Approximate values from a learned model for real and hypothetical materials (not simulated directly).

When the (101) surface of MgZnGa (space group C2/m) is calculated with ML-r2SCAN, the adsorption energy of H by r2SCAN is 0.00 eV.
We ran ML-r2SCAN on the (110) face of SmRuW2 (space group Cmcm) and found that its adsorption energy of N by r2SCAN is -2.05 eV.
We ran an ML model of the study of adsorption in HSE06+D4 (starting from r²SCAN's structures) on the (021) face of BaSrZnP2 (space group Cmc21) and found that its adsorption energy of H by HSE06+D4 is 0.09 eV.
When the (20-1) surface of CaMoSb4 (space group Cm) is calculated with ML-RPBE, the adsorption energy of O by RPBE is -0.23 eV.
We ran an ML model of the study of adsorption in HSE06+D4 (starting from r²SCAN's structures) on the (112) face of La3Pt4Y7 (space group C2/m) and found that its adsorption energy of Cl by HSE06+D4 is -3.35 eV.
When the (20-1) face of Sc2Mn3Co (space group C2/m) is calculated with ML-r2SCAN, the adsorption energy of H by r2SCAN is -0.89 eV.
When the (10-10) face of Mg2Pd6B (space group P63mc) is calculated with an ML model of the study of adsorption in HSE06 (starting from r²SCAN's structures), the adsorption energy of COOH by HSE06 is -1.27 eV.
We ran ML-RPBE on the (121) face of La4Se3S3 (space group Pmc21) and found that its adsorption energy of H by RPBE is 0.36 eV.
We ran ML-RPBE on the (10-11) face of LaRh4Cu (space group P-6m2) and found that its adsorption energy of C by RPBE is 1.30 eV.
We ran an ML model of the study of adsorption in HSE06+D4 (starting from r²SCAN's structures) on the (011) face of NiMg (space group Pmmn) and found that its adsorption energy of NH3 by HSE06+D4 is -0.90 eV.
When the (10-14) face of ZrPbC2 (space group R-3m) is calculated with ML-r2SCAN, the adsorption energy of H by r2SCAN is -0.79 eV.
When the (20-1) surface of NiRhB (space group C2/m) is calculated with ML-RPBE, the adsorption energy of N by RPBE is -0.04 eV.
We ran ML-BEEF-vdW, on RPBE's structures on the (10-10) face of MgRu2 (space group P63/mmc) and found that its adsorption energy of H by BEEF-vdW is -0.60 eV.
We ran ML-RPBE on the (101) face of ScB (space group Cmcm) and found that its adsorption energy of CH3 by RPBE is -0.17 eV.
When the (10-12) face of CrSi35C36 (space group P3m1) is calculated with ML-RPBE, the adsorption energy of H by RPBE is -0.96 eV.
We ran ML-r2SCAN on the (001) face of Co4Ni7Zn (space group P4/mmm) and found that its adsorption energy of CO by r2SCAN is -1.53 eV.
We ran an ML model of the study of adsorption in HSE06 (starting from r²SCAN+rVV10's structures) on the (102) face of Cd4Se3S (space group I-42m) and found that its adsorption energy of O by HSE06 is 2.55 eV.
We ran an ML model of the study of adsorption in HSE06 (starting from r²SCAN+rVV10's structures) on the (11-1) face of Cs2OS (space group P21/c) and found that its adsorption energy of CO by HSE06 is -0.56 eV.
When the (110) face of Nb2Zn3 (space group Immm) is calculated with ML-RPBE, the adsorption energy of Cl by RPBE is -1.76 eV.
When the (113) surface of Ba5Ag2N (space group Fmmm) is calculated with ML-RPBE, the adsorption energy of H by RPBE is -0.59 eV.
We ran an ML model of the study of adsorption in HSE06+D4 (starting from r²SCAN's structures) on the (0001) face of GdCo12B6 (space group R-3m) and found that its adsorption energy of O by HSE06+D4 is -1.15 eV.
When the (01-111) face of Co2Ni5Al4Sb4 (space group R-3m) is calculated with ML-RPBE, the adsorption energy of N by RPBE is 0.22 eV.
When the (012) face of Cu7Ge (space group P21/m) is calculated with ML-r2SCAN, the adsorption energy of NH3 by r2SCAN is -0.68 eV.
When the (100) face of Ca2Zn2Si3 (space group Cmcm) is calculated with ML-r2SCAN, the adsorption energy of H2O by r2SCAN is -0.90 eV.